{"formula": "amorphous SiO2/HfO2 with a mixed-oxide dipole layer (75% W, 25% Ba)", "xc": "ML-r²SCAN", "remark": "a learned potential made the glass; this method failed a lab check; the HfO2 is largely crystalline", "change in threshold voltage [V]": -0.631}
{"formula": "amorphous SiO2/HfO2 with a mixed-oxide dipole layer (75% Yb, 25% Nd)", "xc": "ML-r²SCAN", "remark": "a learned potential made the glass; this method failed a lab check; the HfO2 is largely crystalline", "change in threshold voltage [V]": -0.349}
{"formula": "amorphous SiO2/HfO2 with a mixed-oxide dipole layer (75% Sc, 25% Sm)", "xc": "ML-r²SCAN", "remark": "a learned potential made the glass; this method failed a lab check; the HfO2 is largely crystalline", "change in threshold voltage [V]": -0.225}
{"formula": "amorphous SiO2/HfO2 with a mixed-oxide dipole layer (75% Ga, 25% Y)", "xc": "ML-r²SCAN", "remark": "a learned potential made the glass; this method failed a lab check; the HfO2 is largely crystalline", "change in threshold voltage [V]": -0.034}
{"formula": "amorphous SiO2/HfO2 with an oxide layer of 50% Ag and 50% Na", "xc": "ML-r²SCAN", "remark": "a learned potential made the glass; this method failed a lab check; the HfO2 is largely crystalline", "change in threshold voltage [V]": -1.297}
{"formula": "amorphous SiO2/HfO2 with a mixed-oxide dipole layer (75% Mg, 25% Y)", "xc": "ML-r²SCAN", "remark": "a learned potential made the glass; this method failed a lab check; the HfO2 is largely crystalline", "change in threshold voltage [V]": -0.366}
{"formula": "amorphous SiO2/HfO2 with a mixed-oxide dipole layer (75% Be, 25% Nb)", "xc": "ML-r²SCAN", "remark": "a learned potential made the glass; this method failed a lab check; the HfO2 is largely crystalline", "change in threshold voltage [V]": 0.086}
{"formula": "amorphous SiO2/HfO2 with a mixed-oxide dipole layer (75% Ca, 25% Na)", "xc": "ML-r²SCAN", "remark": "a learned potential made the glass; this method failed a lab check; the HfO2 is largely crystalline", "change in threshold voltage [V]": -1.096}
{"formula": "a-SiO2/a-HfO2 heterostructure with a ternary oxide interlayer of 50 cation% Pm and 50 cation% Nb at a cation sheet density of 10.9×10¹⁴ cm⁻²", "xc": "ML-r²SCAN", "remark": "a learned potential made the glass; this method failed a lab check; the HfO2 is largely crystalline", "change in threshold voltage [V]": -0.290}
{"formula": "amorphous SiO2/HfO2 with a mixed-oxide dipole layer (50% Ce, 50% Po)", "xc": "ML-r²SCAN", "remark": "a learned potential made the glass; this method failed a lab check; the HfO2 is largely crystalline", "change in threshold voltage [V]": -0.709}
{"formula": "amorphous SiO2/HfO2 with a mixed-oxide dipole layer (50% Tb, 50% Zr)", "xc": "ML-r²SCAN", "remark": "a learned potential made the glass; this method failed a lab check; the HfO2 is largely crystalline", "change in threshold voltage [V]": -0.247}
{"formula": "amorphous SiO2/HfO2 with a mixed-oxide dipole layer (50% Na, 50% Nb)", "xc": "ML-r²SCAN", "remark": "a learned potential made the glass; this method failed a lab check; the HfO2 is largely crystalline", "change in threshold voltage [V]": -1.029}